Properties predicted by machine learning (not calculations):

When the V_{Fe}^0 defect in Fe5Ni6Al [Cmmm] (Fe-rich) is calculated with ML-r²SCAN, the defect formation energy is 1.60 eV. We ran ML-r²SCAN on the V_{Ti}^0 defect in TiNbCo4 [F-43m] (Ti-rich) and found that its defect formation energy is 2.50 eV. We ran ML-r²SCAN on the V_{N}^0 defect in Sc4HfN5 [C2/m] (N-rich) and found that its defect formation energy is 4.44 eV. We ran ML-r²SCAN on the V_{S}^0 defect in As9S7 [P1] (S-rich) and found that its defect formation energy is 0.85 eV.